ML-r2SCAN meta-GGA gives Fe$_{5}$Mo$_{6}$Ti (Immm) a ΔH$_{f}$ of 0.11 eV atom⁻¹.
ML-r2SCAN+rVV10 gives cubic MgAl$_{2}$O$_{4}$ (110) on tetragonal ThOS (001) (remark: this method failed a lab check) an ideal work of separation (W$_{sep}$) of 1.21 J m-2.
ML-r2SCAN+rVV10 with HSE06 band edges gives 1L GeSe contacted by Y (0001) (remark: this method failed a lab check) an electron Schottky barrier of 1.00 eV.
ML-r2SCAN meta-GGA gives TiAuB (Pnma) a K$_{0}$ of 193 GPa.
ML-r2SCAN meta-GGA predicts that a (310) slab of MgIr$_{2}$Si (Cmcm) has a work function φ of 4.59 eV.
ML-r2SCAN with HSE06 band edges gives a Fe atom occupying a Be lattice site in MgCdZn$_{2}$Be$_{4}$Te$_{8}$ (P1) (remark: further charges may be stable) a trap level E$_{t}$ − E$_{v}$ (+1/0) of 0.34 eV.
ML-r2SCAN+rVV10 with HSE06 band edges gives P63/mmc BaAgSb(10-12) on R-3m La2GeI2(0001) a valence band offset (BaAgSb relative to La$_{2}$GeI$_{2}$) of 0.98 eV.
ML-r2SCAN meta-GGA predicts that CaMn$_{9}$Cu$_{5}$Ge$_{4}$Ir$_{3}$ (Pmmm) has an intrinsic resistivity at 300 K of 71 micro-ohm cm.
ML-DD-r2SCANH with spin-orbit coupling gives Mg7Zn3F20 (Pmn21) an estimated band-gap energy of 11.13 eV.
ML-r2SCAN+rVV10 predicts that Mo$_{5}$O$_{14}$Cl$_{2}$ (P2$_{1}$) has an electron band mass of 2.11 mₑ.
ML-r2SCAN+rVV10 gives Sb (0001) on ThO$_{2}$ (110) (remark: this method failed a lab check) a separation work of 0.40 J m-2.
ML-r2SCAN+D3 predicts that SiSbTeSe glass (atomic ratio Si:Sb:Te:Se = 16:37:24:23) (remark: a learned potential made the glass) has an estimated band gap excluding tail states of 1.23 eV.